Surrogate-model predictions

When a Pm-3m TmAu(111)/Pm-3m TaIr3(111) junction is calculated with ML-estimated r2SCAN+rVV10, the work of separation is 3.59 J/m². When a Fm-3m Co(110)/I4/mmm WSi2(001) junction is calculated with ML-estimated r2SCAN+rVV10, the work of separation is 4.1 J/m². We ran ML-estimated r2SCAN+rVV10 on a P6_3/mmc AuSn(10-10)/P4/mmm NbIr(110) junction and found that its work of separation is 3.05 J/m². When a Pm-3m CoAl(110)/P3_121 AlAsO4(10-12) junction is calculated with ML-estimated r2SCAN+rVV10 (remark: this method failed a lab check: work of separation), the work of separation is 2.27 J/m². When a P6_3/mmc PdTe(0001)/P6_3/mmc Nb4AlC3(0001) junction is calculated with ML-estimated r2SCAN+rVV10, the work of separation is 3.38 J/m². When a Pm-3m CoGa(110)/P6/mmm HfB2(0001) junction is calculated with ML-estimated r2SCAN+rVV10, the work of separation is 4.6 J/m². We ran ML-estimated r2SCAN+rVV10 on P-3m1 ZrTe2(0001) on Im-3m Na(100) and found that its work of separation is 0.89 J/m². We ran ML-estimated r2SCAN+rVV10 on a Pm-3m Sc3InN(111)/P6_3/mmc Er(10-11) junction and found that its work of separation is 2.8 J/m².